Estimates, from a fitted model

In what follows, the ML-estimated electronic permittivity of AgBr$_{3}$Sn is taken as 4.99.
The ML-estimated high-frequency dielectric constant of trigonal CoMo$_{2}$O$_{8}$Rb (P$\bar{3}$m1) equals 3.29.